Values estimated by a neural network for real and hypothetical materials (not simulated directly).

[ML-HSE06] LaCuBaTe3 (lanthanum copper barium telluride) (space group #11): estimated band gap E_g = 1.11 eV
[ML-HSE06] CsCuAu2S2 (cesium copper gold sulfide) (space group #12): estimated band gap E_g = 2.19 eV
[ML-HSE06] Sr3In2P4 (strontium indium phosphide) (space group #58): estimated band gap E_g = 1.30 eV
[ML-HSE06] NaCo3Se3 (sodium cobalt selenide) (space group #176): estimated band gap E_g = 1.19 eV
[ML-HSE06] FrRbLi2HfTe4 (space group #21): estimated band gap E_g = 2.57 eV
[ML-HSE06] C17H16O2 (space group #4): estimated band gap E_g = 3.85 eV
[ML-HSE06] CsZr2OTe2 (space group #123): estimated band gap E_g = 0.00 eV
[ML-HSEsol] Cs2Li2SeS (space group #51): estimated band gap E_g = 3.32 eV
[ML-HSE06] Cs2SnTe4 (cesium tin telluride) (space group #62): estimated band gap E_g = 1.18 eV
[ML-HSE06] Li2LaNpO6 (lithium lanthanum neptunium oxide) (space group #148): estimated band gap E_g = 3.14 eV
[ML-HSE06] P2O3(SeO4)2 (space group #12): estimated band gap E_g = 3.64 eV
[ML-HSE06] Na3V(SeO4)3 (space group #161): estimated band gap E_g = 3.37 eV
[ML-HSE06] KWTeO6 (space group #163): estimated band gap E_g = 0.35 eV
[ML-HSE06] NaSrB5O9 (space group #14): estimated band gap E_g = 7.10 eV
[ML-HSE06] LiScTeSe (space group #156): estimated band gap E_g = 1.73 eV
[ML-HSE06] Tl8SbP7 (space group #216): estimated band gap E_g = 0.00 eV
[ML-HSE06] Al4Sb3PPd8 (space group #99): estimated band gap E_g = 0.00 eV
[ML-HSE06+D3] Cs2LiAgS2 (cesium lithium silver sulfide) (space group #115): estimated band gap E_g = 2.53 eV
[ML-HSE06] C16H15N5O (space group #2): estimated band gap E_g = 3.46 eV
[ML-HSE06] KAl5O2N4 (space group I-4m2): estimated band gap E_g = 4.87 eV
[ML-HSE06] K2Na9TlTe6 (potassium sodium thallium telluride) (space group #62): estimated band gap E_g = 2.33 eV
[ML-HSE06] CuCrP2S6 (space group #11): estimated band gap E_g = 2.03 eV
[ML-HSE06] SrEr2S4 (strontium erbium sulfide) (space group #62) (remark: 4f levels left out): estimated band gap E_g = 2.69 eV
[ML-HSE06] KVO3NH3 (space group #10): estimated band gap E_g = 4.43 eV
[ML-HSE06] NaKWSe4 (sodium potassium tungsten selenide) (space group #11): estimated band gap E_g = 1.91 eV
[ML-HSE06] CdInPO (space group #160): estimated band gap E_g = 0.48 eV
[an ML model of an optimally tuned hybrid with spin-orbit coupling] Ba2HfAl2BiTe6Se2 (space group P-1): estimated band gap E_g = 1.22 eV
[ML-HSE06] NiLaAlSiO6 (space group #216): estimated band gap E_g = 4.89 eV
[ML-HSE06] CaZn2WN4 (calcium zinc tungsten nitride) (space group #31): estimated band gap E_g = 3.62 eV
[ML-HSE06] N18H10O4 (space group #146): estimated band gap E_g = 4.99 eV
[ML-HSE06] NaAg3TiSe4 (sodium silver titanium selenide) (space group #215): estimated band gap E_g = 2.23 eV
[ML-HSE06] Ba4AgGaS6 (space group P21/c): estimated band gap E_g = 3.11 eV